Rough figures, taken from calculations and perturbed at random.

What does approximate HSE06 + SOC give for the electron injection barrier shift of B for Si in plane 5 (site 1, with 4 Si as neighbours) at a contact of amorphous Ti0.50Si0.50 on Si, sample 26? 0.9 eV.
Approximate r2SCAN (VASP, relaxed) electron injection barrier shift for the B_Si defect coordinated to 1 Ni and 4 Si at site 4 in plane 3 of Si/a-Ni0.50Si0.50 junction sample 1: about 0.2 eV.
System: a-Ti0.50(Si,Ge)0.50/Si0.5Ge0.5 (contact sample 2, dopant: Sb on Ge, plane 4, site 3, NN: 1 Ge, 3 Si); functional: approximate r2SCAN (VASP, relaxed, spin orbit: False); electron injection barrier shift: about -0.49 eV.
Approximate r2SCAN (VASP, relaxed, force limit: 0.01) puts the electron injection barrier shift for an atom of selenium inserted among 2 Ti and 6 Si neighbours in a void of the amorphous Ti0.50Si0.50 contact film on Si (sample no. 1, site no. 2) at 0.01 eV.
Density functional theory with approximate HSE06 (VASP, unrelaxed, k points: 2, spin orbit: False) puts the electron injection barrier shift for the Si-site Sb impurity in the amorphous overlayer of Ti0.50(Si,Ge)0.50/Si0.5Ge0.5 contact sample #3 (site #4, neighbors Ti ×5, Ge ×1, Si ×1) at about -0.04 eV.
Approximate r2SCAN (VASP, relaxed, spin orbit: False) predicts the electron injection barrier shift for the indium dopant replacing silicon at site 4 of atomic plane 4 (coordinated by 4 Si) at the interface between silicon and amorphous Ti0.50Si0.50, sample 3 to be about 0.73 eV.
For the tin dopant replacing silicon at site 3 of atomic plane 3 (coordinated by 4 Si) at the interface between silicon and amorphous Ni0.50Si0.50, sample 4, the approximate r2SCAN (VASP, relaxed) electron injection barrier shift is 0.0 eV.
In the approximate r2SCAN (VASP, relaxed) description of Se for Si in plane 1 (site 1, with 2 Ti and 3 Si as neighbours) at a contact of amorphous Ti0.33Si0.67 on Si, sample 1, the electron injection barrier shift is about -0.19 eV.
Result for Ga for Si in plane 4 (site 1, with 2 Ge and 2 Si as neighbours) at a contact of amorphous Ti0.50(Si,Ge)0.50 on Si0.5Ge0.5, sample 14, approximate r2SCAN (VASP, unrelaxed) level, electron injection barrier shift: 0.5 eV.
Entry for the indium dopant replacing silicon at site 3 of atomic plane 5 (coordinated by 4 Si) at the interface between silicon and amorphous Ti0.50Si0.50, sample 8: approximate r2SCAN (VASP, relaxed) electron injection barrier shift = 0.97 eV.
[approximate r2SCAN (Ansatz, on VASP's structure, k points: 3)] The electron injection barrier shift for wide sample 1 of the Si/amorphous Ti0.50Si0.50 interface with As in place of Si at site 7 of layer 2 (surrounded by 2 Ti and 4 Si) is about 0.05 eV.
The approximate r2SCAN (Ansatz, on VASP's structure) data give the electron injection barrier shift for As for Si in plane 4 (site 2, with 4 Si as neighbours) at a contact of amorphous Co0.50Si0.50 on Si, sample 2 as about -0.78 eV.
The short answer is that the approximate r2SCAN (VASP, relaxed) electron injection barrier shift for wide sample 7 of the contact of amorphous Ti0.50(Si,Ge)0.50 on Si0.5Ge0.5 with Ge replaced by S at plane 3, site 6 (1 Ge and 3 Si neighbours) is -0.2 eV.
Approximate r2SCAN (Ansatz, on VASP's structure) predicts the electron injection barrier shift for As for Si in plane 5 (site 1, with 4 Si as neighbours) at a contact of amorphous Ti0.50Si0.50 on Si, sample 17 to be about -0.95 eV.
In this work, the electron injection barrier shift for the phosphorus dopant replacing silicon at site 1 of atomic plane 3 (coordinated by 4 Si) at the interface between silicon and amorphous Ti0.33Si0.67, sample 4 at the approximate r2SCAN (Ansatz, unrelaxed) level is about -0.92 eV.
